Estimates for ideal, clean interfaces

R-3m B6O (01-12) with a P4_2/nmc HfO2 (100) overlayer
functional: ML-predicted r2SCAN+rVV10
work of separation (WoS): 2.74 J/m²

Pm-3m ZrRu (100) with a P4_2/mnm MoO2 (100) overlayer
functional: ML-predicted r2SCAN+rVV10
work of separation (WoS): 3.63 J/m²

CuPd (110) on fluorite-structured SrF2 (110)
functional: ML-predicted r2SCAN+rVV10
remark: this method failed a lab check: a work of adhesion's change between two substrates
interfacial cleavage energy: 0.56 J/m²

R3m InSe (0001) with a Fm-3m K2Se (111) overlayer
functional: ML-predicted r2SCAN+rVV10
work of separation (WoS): 0.2 J/m²

P4_2/mnm IrO2 (100) with a Fm-3m ScSb (100) overlayer
functional: ML-predicted r2SCAN+rVV10
work of separation (WoS): 3.18 J/m²

Pm-3m Mg3NF3 (100) with an I4/mmm Ba2ZrO4 (001) overlayer
functional: ML-predicted r2SCAN+rVV10
work of separation (WoS): 2.09 J/m²

Be (0001) on Si-terminated W5Si3-structured W5Si3 (110)
functional: ML-predicted r2SCAN+rVV10
remark: this method has passed no lab check, and failed one on pairs that react
interfacial cleavage energy: 2.23 J/m²

P6_3/mmc AuSn (0001) with a Fm-3m Al (100) overlayer
functional: ML-predicted r2SCAN+rVV10
work of separation (WoS): 2.35 J/m²

Im-3m W (110) with a Pmmn Cu3Sn (100) overlayer
functional: ML-predicted r2SCAN+rVV10
work of separation (WoS): 3.79 J/m²

P6_3/mmc Al5C3N (0001) with a Cmce Ga (001) overlayer
functional: ML-predicted r2SCAN+rVV10
remark: this method failed a lab check: work of separation
work of separation (WoS): 0.8 J/m²

Pnma Pd3B(110) on P43212 Y2Ge2O7(001)
functional: ML-predicted r2SCAN+rVV10
remark: this method failed a lab check: work of separation
work of separation (WoS): 1.19 J/m²

Pa-3 PtP2(110) on P21/c SrNb2O6(010)
functional: ML-predicted r2SCAN+rVV10
work of separation (WoS): 0.88 J/m²